| Crystal | Symmetry | Case | Functional | Remark | Result |
|---|---|---|---|---|---|
| amorphous V54Ge46 oxide | - | - | an ML model of a learned potential | - | density 3.54 g/cm³ |
| Sn2AlAsN4 | P-1 | - | ML-r²SCAN | - | ion-clamped dielectric constant (r²SCAN) 7.73 |
| a-Sn0.53Hf0.26Zn0.21O1.79 | - | - | ML-r2SCAN+rVV10 | a learned potential made the glass | E 128 GPa |
| a-S0.94P0.06 | - | - | ML-r2SCAN with HSE06's shift | a learned potential made the glass; this method failed a lab check | predicted E_g (Tauc) 2.60 eV |
| Hg3BeS4 (mercury beryllium sulfide) | I-42m, #121 | (110) facet | ML-r²SCAN | - | surface energy 0.31 J/m^2 |
| Sr6Li2NbSbO12 | R-3c, #167 | - | ML-r²SCAN | - | clamped-ion dielectric permittivity ε(∞) 3.64 |
| In2TiO5 | Pnma | V on In's site | ML-r2SCAN with HSE06 band edges | further charges may be stable | ε(+1/0) − E_v 2.69 eV |
| PdAu3H (palladium gold hydride) | R-3m, #166 | - | ML-r²SCAN | - | bulk elastic modulus 152 GPa |
| Pmc21 AlInN2(010) [wurtzite (10-10)] on R-3m RbYS2(10-11) | - | - | ML-r2SCAN+rVV10 with HSE06 band edges | - | VBO (AlInN2 − RbYS2) 0.29 eV |
| Sr-Y-Sn compound SrY2Sn9 | P4/mmm, #123 | - | ML-r²SCAN | - | E_form -0.40 eV per atom |
| Pt3Te4 contact on GaN(000-1) | - | - | ML-r²SCAN | - | interface energy per unit area 1.51 J/m^2 |
| Mg-Ta-Rh compound Mg3TaRh4 | Pmmm, #47 | - | ML-HSE | - | predicted VBM–CBM gap 0.00 eV |